# Predictions of a model fitted to DFT for known or invented materials

Within ML-r2SCAN+U+rVV10, Cs2MnBr2Cl4 [Pmn2_1] is found to have a CBM effective mass of 2.40 m_0.
Mg4Lu2Te7 [P2_1] was studied in ML-r²SCAN, where its bulk modulus equals 36.6 GPa.
A neutral S vacancy in RbAuS3 [C2/c] (S-rich) was studied in ML-r2SCAN+D4, where its formation energy E_f equals 0.53 eV.
Within ML-r2SCAN+rVV10, a (0001) slab of CdGe2As2 [R-3m] is found to have a work function Φ of 4.58 eV.
YScAs2O8 [I-4m2] (at 300 K) was studied in ML-r²SCAN, where its isotope-pure lattice thermal conductivity (LTC) equals 6.7 W/(m K).
amorphous Al62Zr32Lu6 oxide was studied in ML-r2SCAN+rVV10 (remark: a learned potential made the glass), where its formation energy per atom equals -3.41 eV/atom.
Within ML-HSE, a (100) slab of MgFeF5 [C2/c] (from the bulk band edges) is found to have an IP of 10.52 eV.
Within ML-r²SCAN, the crystalline VC/amorphous Al2O3 interface (remark: a learned potential made the glass; this method failed a lab check) is found to have a Φ_m,eff of 4.43 eV.
ZrCrSi2AgGe2Se12 [P2/m] was studied in ML-r²SCAN, where its effective hole mass equals 1.60 m_0.
monolayer MoSi2N4 contacted by RhTe2 was studied in ML-r2SCAN+rVV10, where its rigid work of separation equals 0.29 J/m2.
Si1−xGex (x = 0.75)/Ge1−xSnx (x = 0.0625), coherently strained to (001)-oriented Ge was studied in ML-HSE06 + SOC (remark: this method failed a lab check), where its valence band discontinuity ΔE_v (positive if higher in Si0.25Ge0.75) equals -0.29 eV.
Within ML-r²SCAN, Pt and Re on each other's sites in PtRe [P6_3/mmc] (charge: 0) is found to have an energy cost of swapping two nearby atoms of 1.23 eV.
Within ML-r²SCAN, Na2AsS3 [C2/m] is found to have a CBM effective mass of 0.84 m_0.
Within ML-r2SCAN with HSE06 band edges, a film of Ca5Sb3 on SiGe (001) (remark: this method failed a lab check) is found to have an electron injection barrier of 0.43 eV.
Within ML-r2SCAN+rVV10 with HSE06 band edges, a K-on-Ba substitution (K_{Ba}) in BaSc2Te4 [Pnma] (in the growth that favours it most) (remark: further charges may be stable) is found to have a ΔH_f (E_F = E_VBM + E_g/2) of -0.26 eV.
SrLa2Al3Zn2N7 [P-1] was studied in ML-r²SCAN, where its ε_∞ (r2SCAN) equals 6.17.